Estimates for ideal, clean interfaces

compound & theory & remark & work of separation [J/m²] \\
\hline
NbB(001) (Cmcm) covered by Al(100) (Fm$\bar{3}$m) & estimated r2SCAN+rVV10 & - & 3.68 \\
Na$_2$PtO$_2$(001) (Immm) covered by CuGaSe$_2$(110) (I$\bar{4}$2d) & estimated r2SCAN+rVV10 & - & 0.37 \\
TiIr$_3$(111) (Pm$\bar{3}$m) covered by Nb(111) (Im$\bar{3}$m) & estimated r2SCAN+rVV10 & - & 4.63 \\
MgAg(110) (Pm$\bar{3}$m) covered by Ba$_2$Nb$_5$O$_9$(001) (P4/mmm) & estimated r2SCAN+rVV10 & - & 1.23 \\
Sr$_4$As$_2$O(110) (I4/mmm) covered by LaNi$_2$(111) (Fd$\bar{3}$m) & estimated r2SCAN+rVV10 & this method failed a lab check: work of separation & 1.09 \\
Pb(111) (Fm$\bar{3}$m) covered by V$_3$B$_2$(100) (P4/mbm) & estimated r2SCAN+rVV10 & - & 2.49 \\
GaSb(100) (F$\bar{4}$3m) covered by V$_8$N(100) (P4$_2$/mnm) & estimated r2SCAN+rVV10 & this method failed a lab check: work of separation & 3.13 \\
Ca(111)/Mo$_2$C(110) & estimated r2SCAN+rVV10 & this method has passed no lab check, and failed one on pairs that react & 2.48 \\
AuSn(10$\bar{1}$0) (P6$_3$/mmc) covered by Co(0001) (P6$_3$/mmc) & estimated r2SCAN+rVV10 & - & 2.3 \\
Pt$_3$Si(10$\bar{1}$) (C2/m) covered by W(110) (Im$\bar{3}$m) & estimated r2SCAN+rVV10 & - & 4.5 \\
PbTe(100) (Fm$\bar{3}$m) covered by SrSi$_6$N$_8$(100) (Imm2) & estimated r2SCAN+rVV10 & - & 1.03 \\
Ta$_2$O$_5$(100) (C2/c) covered by Sr(0001) (P6$_3$/mmc) & estimated r2SCAN+rVV10 & this method failed a lab check: work of separation & 1.46 \\
Tm(10$\bar{1}$1) (P6$_3$/mmc) covered by In(101) (I4/mmm) & estimated r2SCAN+rVV10 & - & 2.33 \\
Pnnm PtGe2(101) on Pm-3m VIr3(110) & estimated r2SCAN+rVV10 & - & 3.53 \\
P-31m Ta2N(10-10) on I4/mmm Mn2Au(110) & estimated r2SCAN+rVV10 & - & 3.13 \\
Si$_3$Ge(112) (P$\bar{4}$m2) [diamond structure (110)] covered by HgF$_2$(110) (Fm$\bar{3}$m) & estimated r2SCAN+rVV10 & - & 3.36 \\